Surrogate-model predictions

{"compound": "quartz-type GeO2", "system": "Be_i–P_O center", "method": "surrogate HSE", "remark": "shallow levels aren't counted", "(+3/+1) CTL above the VBM [eV]": 1.46}
{"compound": "bixbyite In2O3", "space_group": "Ia-3", "system": "Fe_i–Te_O center", "method": "ML-HSE", "association energy (Te_O^{+2} + Fe_i^{+2} → (Te_O-Fe_i)^{+4}, positive = bound) [eV]": -0.76}
{"compound": "wurtzite GaN", "space_group": "P63mc", "system": "Sc on Ga's site next to interstitial vanadium (V, which isn't a vacancy)", "method": "ML-HSE", "remark": "shallow levels aren't counted", "(+2/+1) CTL above the VBM [eV]": 2.08}
{"compound": "rutile SnO2", "space_group": "P42/mnm", "system": "interstitial Ni next to interstitial Sn", "method": "ML-predicted HSE", "remark": "shallow levels aren't counted", "(+3/+2) CTL above the VBM [eV]": 1.71}
{"compound": "fluorite-type NiSi2", "system": "V_Si-mediated Mo_Si diffusion", "method": "estimated r²SCAN", "migration barrier [eV]": 1.79}
{"compound": "4H-SiC", "system": "Ru_Si–Co_C center", "method": "estimated HSE", "remark": "shallow levels aren't counted", "(+2/+1) CTL above the VBM [eV]": 0.47}
{"compound": "beta-Ga2O3", "space_group": "C2/m", "system": "vanadium interstitial paired with a Mo-on-Ga substitution", "method": "ML-estimated HSE", "association energy (Mo_Ga^{0} + vanadium_i^{+1} → (Mo_Ga-vanadium_i)^{+1}, positive = bound) [eV]": 0.46}
{"compound": "ordered Hf0.5Zr0.5O2", "space_group": "Pc", "system": "Y_Hf–Ag_Zr center, an ordered alloy", "method": "ML-HSE", "remark": "shallow levels aren't counted", "(-1/-2) CTL above the VBM [eV]": 1.2}
{"compound": "diamond cubic Si", "space_group": "Fd-3m", "system": "Na_i–Sb_Si center", "method": "ML-predicted HSE", "association energy (Sb_Si^{+1} + Na_i^{+1} → (Sb_Si-Na_i)^{+2}, positive = bound) [eV]": -0.39}
{"compound": "α-quartz SiO2", "system": "interstitial I diffusion, singly negative", "method": "ML-estimated r²SCAN", "migration barrier [eV]": 0.34}
{"compound": "β-Si3N4", "system": "interstitial Zn diffusion, net charge 0", "method": "ML-predicted r²SCAN", "migration barrier [eV]": 0.14}
{"compound": "cuprite Cu2O", "system": "interstitial Ti diffusion, net charge +4", "method": "estimated r²SCAN", "migration barrier [eV]": 0.87}
{"compound": "cubic BAs", "space_group": "F-43m", "system": "Be on B's site next to interstitial vanadium (V, which isn't a vacancy)", "method": "estimated HSE", "association energy (EF = Ev + Eg/2, positive = bound) [eV]": 0.87}
{"compound": "monoclinic ZrO2", "space_group": "P2_1/c", "system": "Li_i–Be_Zr center", "method": "estimated HSE", "remark": "shallow levels aren't counted", "(+1/-1) CTL above the VBM [eV]": 1.19}
{"compound": "wurtzite ZnO", "space_group": "P63mc", "system": "vacancy of O next to interstitial C", "method": "estimated HSE", "remark": "shallow levels aren't counted", "(+2/+1) CTL below the CBM [eV]": 0.87}
{"compound": "zinc-blende InP", "space_group": "F-43m", "system": "Fe on In's site next to Zr on In's site", "method": "ML-estimated HSE", "association energy (Fe_In^{0} + Zr_In^{+1} → (Fe_In-Zr_In)^{+1}, positive = bound) [eV]": 0.05}